Estimated by a model fitted to DFT

Q: What does surrogate r2SCAN+rVV10 give for CuSbS₂ (001) on a CrN (100) substrate?
A: The interfacial work of separation is 0.88 J/m2.

Q: What does surrogate r2SCAN+rVV10 give for Pt₂Ge₃ (100) on a Ca₂Si (100) substrate (remark: this method failed a lab check: work of separation)?
A: The interfacial work of separation is 2.28 J/m2.